Estimates, from a fitted model

Parameter used for Li3TiF7 — ML-estimated coefficient of thermal conductivity: 3.31 W/(m K)
Furthermore, FeCoO2 exhibits an ML-estimated thermal conductivity k of 0.062 W/(cm K).